Estimates, from a fitted model

For each compound: ML-estimated fundamental gap [electron volts]; ML-estimated melting point [K]; ML-estimated linear thermal expansion coefficient [10⁻⁶ K⁻¹]
Ba5In4Te3.98Se0.02S7 = 2.15 1257 12.0
Ca2ZrCu2S5 = 1.55 1452 13.6
Pb0.99Ba0.01F2 = 5.83 1086 27.3
Li3BaMnN3 (R-3) = 1.05 1295 16.4
FeO4Sc2 = 2.82 2191 5.9
Te1.92Ge0.08SiO5 = 4.09 1101 10.4
TbFe2BiO6 = 1.81 1576 9.2
cobaltic chloride (CoCl3) = 2.27 515 24.2
ScHS2 = 2.62 1102 12.8
Ca0.5Sr0.5Fe2O4 = 2.44 1739 8.9
InFe3Cl12 = 2.37 579 22.3
OsSeCl = 1.10 1127 14.7
Mg0.9Ni0.1O (Fm-3m) = 4.97 2566 11.6
Al0.64La0.104In0.026Ga0.23N (P63mc) = 4.21 2144 5.1
sodium bromite (NaBrO2) = 2.98 578 36.7
AgCuV0.96P0.04O4 = 1.92 1116 10.1
FeBr2O6 = 2.59 593 24.4
Cd6SeS5 = 2.22 1593 4.0
Na2CaAs4S12 (P4/nbm) = 2.45 694 20.4
ScSe4O4F3 = 3.64 765 20.4
Ba3Ta7O19 = 3.63 2120 7.1
Mg1.0379Cd0.0321Ga1.94O4 = 5.25 2107 7.1
PrMgAsO = 1.95 2001 11.8
Ca3.2Nd0.8Bi3 = 0.29 1646 15.9